Estimates for ideal, clean interfaces

With surrogate r2SCAN+rVV10, we obtain for Zr2InN (0001)/V3Si (111) a work of separation W_sep of 4.19 J/m².
With surrogate r2SCAN+rVV10, we obtain for GaSb (100)/Ba2CaWO6 (110) a work of separation W_sep of 1.43 J/m².
With surrogate r2SCAN+rVV10, we obtain for RuO2 (100)/Mo3Ga (110) a work of separation W_sep of 4.27 J/m².
With surrogate r2SCAN+rVV10, we obtain for ZrPtGe (101)/Ag3AsS3 (11-20) (remark: this method failed a lab check: work of separation) a work of separation W_sep of 1.74 J/m².
Calculations on Cu2SiSe3 (010)/KLaO2 (0001) with surrogate r2SCAN+rVV10 yield a work of separation W_sep of 0.32 J/m².
With surrogate r2SCAN+rVV10, we obtain for NdGa2 (10-11)/MgPd (100) a work of separation W_sep of 2.8 J/m².
With surrogate r2SCAN+rVV10, we obtain for NiAs (10-10)/Sr3SnO (100) a work of separation W_sep of 1.82 J/m².
With surrogate r2SCAN+rVV10, we obtain for Cu2SnS3 (010)/ZnAs (010) a work of separation W_sep of 0.97 J/m².